In5Pt3Cs9 (P-6m2, hexagonal) / ML-r2SCAN meta-GGA / mean atomic volume: 46 Å^3/atom
HfPbF6 (Cmme, orthorhombic) / ML-r2SCAN shifted to the HSE06 gap / birefringence at 589 nm: 0.021
MnSrF4 (Cmcm, orthorhombic) / ML-r2SCAN+U / energy separation to the next valence band of the same spin: 0.04 eV
Ir7Cu3Al10La4 (P-4m2, tetragonal) / ML-r2SCAN meta-GGA / RMS Fermi velocity: 3.7 ×10⁵ m/s
ZnAg2Te5Ir2Se2 (P-3m1, trigonal) / ML-r2SCAN+rVV10 / interband ε_2 averaged over 800–2500 nm: 17
SnCdTl2S4 (I-42m, tetragonal) / ML-r2SCAN+rVV10 / formation enthalpy with spin-orbit coupling: -0.5 eV atom⁻¹
InK3Se3 (P2, monoclinic) / ML-r2SCAN+rVV10 shifted to the HSE06 gap / predicted E_onset − E_g: 0.08 eV
PtCuSr (Imma, orthorhombic) / ML-r2SCAN meta-GGA / resistivity–mean free path product along the best axis: 21 ×10⁻¹⁶ Ω m²
Y2GeCrO8 (I-4, tetragonal) / ML-r2SCAN meta-GGA / highest transverse thin-film piezoelectric coefficient e_31,f: 3.2 C m⁻²
a-Ge24Sb16Te60 / ML-r2SCAN+rVV10 (remark: a learned potential made the glass) / mean coordination: 3
Mn3Fe3As5W (Pmmn, orthorhombic) / ML-r2SCAN meta-GGA / maximum local magnetic moment: 3.6 μ_B
InCdSr (Cm, monoclinic) / ML-r2SCAN meta-GGA / plasmonic FOM (−Re ε/Im ε) at 633 nm: 0.2
BaS2C2N2 (C2/c, monoclinic) / ML-r2SCAN+SOC / electronic band gap at the r2SCAN+SOC level: 4.3 eV
Ta2SrRa3O9 (Pm, monoclinic), (10-2) slab, from the bulk band edges / ML-HSE06 hybrid DFT / E_vac − E_CBM: 0.7 eV
Nb2Fe3As (P63/mmc) / ML-r2SCAN meta-GGA / elastic modulus c11: 305 GPa
In0.3125Ga0.6875As/AlSb on InP(001) / ML-HSE06+SOC / predicted E_g(AlSb): 1.1 eV
Cu3CoAl2ScO9 (P1, triclinic) / ML-r2SCAN+U / T_MFA: 114 K
orthorhombic BaTiO3(100)/BaMg2Sb2(0001) interface / ML-r2SCAN+rVV10 / interface dipole (ID): -0.1 eV
Zr4VZn3 (P4/mmm) / ML-r2SCAN meta-GGA / elastic modulus c66: 66 GPa
Mn2Ta6Ge3H12Se2O35 (P4/ncc, tetragonal) / ML-r2SCAN+U / largest local spin moment inside an integration sphere: 4.1 μ_B
Mn2MgRh5Si2 (Immm) / ML-r2SCAN meta-GGA / density of states at the Fermi energy: 0.23 per eV per atom
In3RhCa3As2 (P-62m, hexagonal) / ML-r2SCAN meta-GGA / predicted E_g^SOC: 0.0 eV
RhMn3C2 (P63/mmc, hexagonal) / ML-r2SCAN meta-GGA / plasmonic FOM (−Re ε/Im ε) at 633 nm: 0.1
chalcopyrite-ordered GaSb0.5As0.5, tantalum substituting for arsenic (Ta_As), at the defect's most favorable μ limit / ML-r2SCAN+rVV10 with HSE06 band edges (remark: further charges may be stable) / E_form at the VBM (q = 0): 2.9 eV